Machine-learning estimates, not calculations

compound & space group & system & theory & remark & result \\
\hline
monoclinic HfO2 & - & nearest-neighbour configuration of substitutional In on the Hf site and Li at a site normally held by Hf & ML-estimated HSE06 & shallow levels aren't counted & position of the -2/-4 level above the VBM 2.13 eV \\
4H-SiC & - & Be_C substitution paired with Ti replacing a Si atom & surrogate HSE06 & shallow levels aren't counted & transition level above valence band (+1/0) 0.38 eV \\
wurtzite GaN & P63mc & complex of the Ga vacancy and the Ga vacancy at nearest-neighbour separation & ML-estimated HSE06 & shallow levels aren't counted & -3/-4 thermodynamic level (from VBM) 2.67 eV \\
theta-Al2O3 & - & single C interstitial and a single Nb atom replacing Al on neighbouring sites & estimated HSE06 & shallow levels aren't counted & +2/+1 level relative to the VBM 2.66 eV \\